Surrogate-model predictions

[surrogate DFT-HSE06] monoclinic HfO2 [P21/c], W on Hf's site next to W on Hf's site (remark: shallow levels aren't counted): (+2/+1) CTL above the VBM = 3.28 eV
[ML-predicted DFT-HSE06] 4H-silicon carbide, Al_{Si}-Sn_{C}: binding energy E_b ((Al_{Si}–Sn_{C}) (q = +1) formed from Al_{Si} (q = -1) + Sn_{C} (q = +2), > 0 is attractive) = 1.51 eV
[ML-DFT-HSE06] alpha-Al2O3 [R-3c], Se on O's site next to interstitial O (remark: shallow levels aren't counted): (+1/0) CTL above the VBM = 2.31 eV